Surrogate-model predictions

Compound, System, Functional, Remark, +3/+1 ionization level above the VBM [eV]
m-HfO2, first-neighbour pair formed by the Se_O substitutional defect and Lu at a site normally held by Hf, ML-predicted HSE06, shallow levels aren't counted, 1.41